# Values estimated by a neural network for known or invented materials (not simulated directly)

At the ML-r2SCAN+rVV10 level, rhombohedral In₆Mg₃SbP₃Se₂₁ (R3m) shows an average electron effective mass of 0.39 m_0. At the ML-r2SCAN+rVV10 level, SrIn₂O₄ (001) [Pnma] grown on Ru (10-11) [P6₃/mmc], coincidence cell 3 (remark: this method failed a lab check) shows a W_sep of 2.24 J m-2. According to ML-r2SCAN+rVV10, single-layer PtTe₂ supported on IrTe₂ has an unrelaxed work of separation W_sep of 0.53 J m-2. At the ML-r2SCAN+D3 level, glassy germanium-arsenic-antimony-sulfur (36 at.% Ge, 5 at.% As, 20 at.% Sb and 39 at.% S) (remark: a learned potential made the glass) shows a formation energy of -0.08 eV per atom. According to ML-r2SCAN with HSE06's shift, glassy Si₃Se₇ (remark: a learned potential made the glass; this method failed a lab check) has a predicted optical band gap (Tauc) of 2.43 eV. According to ML-r2SCAN meta-GGA, KGaCr2O8 (C2/m) has an average electron effective mass of 3.3 m_0. According to ML-r2SCAN meta-GGA, trigonal ReZr₅Ra₂₄O₃₆ (P-3) has an E_f of -2.86 eV per atom. According to ML-r2SCAN meta-GGA, Mg2Ga2O5 (Ima2) has a static dielectric constant ε_0 of 11.4. According to ML-HSE06 + SOC, the In₀.₃₁₂₅Al₀.₆₈₇₅As₀.₃₇₅P₀.₆₂₅–AlAs₀.₈₇₅P₀.₁₂₅ heterointerface, (110) orientation, at the in-plane lattice constant of Ge (remark: this method failed a lab check) has a CBO (AlAs₀.₈₇₅P₀.₁₂₅ − In₀.₃₁₂₅Al₀.₆₈₇₅As₀.₃₇₅P₀.₆₂₅) of -0.02 eV. At the ML-r2SCAN meta-GGA level, the (001) surface of ScAl7P8 (P-4m2) shows a valence band maximum below the vacuum level of 5.49 eV. According to ML-r2SCAN+rVV10, KMgF₃ (110) [Pm-3m] grown on PrOBr (001) [P4/nmm] (remark: this method failed a lab check) has a W_sep of 0.30 J m-2. According to an ML model of the study of adsorption in HSE06+D4 (starting from r2SCAN+rVV10's structures), orthorhombic Zn₁₀ZrMg(0 1 0) (Pmmm) has an energy change on oxygen adsorption using the HSE06 hybrid functional with Grimme's D4 dispersion of -1.31 eV. At the ML-r2SCAN meta-GGA level, hexagonal ScSn₃Ti₅ (P6₃/mcm) shows an electron-phonon resistivity at 300 K of 80 μΩ·cm. At the ML-r2SCAN+rVV10 with HSE06 band edges level, Ga(010) on LiYF4(112) (scheelite structure) shows an n-type barrier height of 4.12 eV. According to ML-r2SCAN meta-GGA, cubic Al₂₆ZnAs₂₆Te (F-43m) has an average electron effective mass of 0.34 m_0. According to ML-r2SCAN meta-GGA, SrSi2 (P63/mmc) has a predicted band-gap energy of 0.00 eV. According to ML-r2SCAN+rVV10, a bilayer of CrOCl (remark: this method failed a lab check) has a work of separation W_sep of 0.238 J m-2. At the ML-r2SCAN meta-GGA level, rhombohedral ordered Zr₀.₆Hf₀.₄(01-12) (R-3c) shows a N adsorption energy (r2SCAN) of -3.42 eV. At the ML-r2SCAN+rVV10 level, monoclinic Rb₄CsGeP₃ (P2₁/c) (temperature: 300) shows an isotope-pure κ_ph at T = 300 K, averaged over directions (BTE, r2SCAN) of 0.41 W/(m·K). At the ML-r2SCAN+rVV10 level, a bilayer of NiSSe (remark: this method failed a lab check) shows a work of separation W_sep of 0.467 J m-2. According to an ML model of a dielectric-dependent hybrid + SOC, the β-Ga₂O₃–β-Al₀.₅In₀.₅GaO₃ heterointerface, (001) orientation, at the in-plane lattice constant of β-Al₀.₅In₀.₂₅Ga₁.₂₅O₃ (remark: this method failed a lab check) has a CBO (β-Al₀.₅In₀.₅GaO₃ − β-Ga₂O₃) of 0.01 eV. According to ML-r2SCAN+rVV10, a film of K (110) on LaOBr (001) (remark: this method failed a lab check) has a W_sep of 0.19 J m-2. According to ML-r2SCAN meta-GGA, Ga and Hf on each other's sites in HfGa2 (I4/mcm) (charge: 0) has an energy cost of swapping two nearby atoms of 2.81 eV. At the ML-HSE06 hybrid DFT level, CoFeInO4 (P4122) shows a predicted band-gap energy of 2.61 eV. According to ML-r2SCAN+rVV10, a film of Mo (110) on B-terminated W₂B (001) (remark: this method failed a lab check) has a W_sep of 5.43 J m-2. At the ML-r2SCAN with HSE06 band edges level, PdPb₂ on AlGaN₂ (10-10) (remark: this method failed a lab check) shows an n-type barrier height of 2.13 eV. At the ML-HSE06 + SOC level, the MgS₀.₅Se₀.₅–In₀.₅Al₀.₅As₀.₅Sb₀.₅ heterointerface, (001) orientation, at the in-plane lattice constant of GaSb (remark: this method failed a lab check) shows a VBO (MgS₀.₅Se₀.₅ − In₀.₅Al₀.₅As₀.₅Sb₀.₅) of -2.00 eV. According to ML-r2SCAN meta-GGA, glassy Zn₁₇.₄Ga₁₇In₉.₁O₅₆.₅ (remark: a learned potential made the glass) has a dielectric constant κ (static) of 13.1. According to ML-r2SCAN+rVV10, hexagonal Ru₃Ti₃As₂P (P-62m) has an elastic shear modulus of 101 GPa. According to ML-r2SCAN meta-GGA, Zr4Au5Zn (P4/m) has an elastic shear modulus of 37.5 GPa. According to ML-HSE06 hybrid DFT, the (100) surface of NbCl4 (C2/m) (from the bulk band edges) has a valence band maximum below the vacuum level of 7.21 eV. At the ML-r2SCAN meta-GGA level, CaMg2Al2N4 (Cm) shows an isotope-pure κ_ph at T = 300 K, averaged over directions (BTE, r2SCAN) of 13.1 W/(m·K).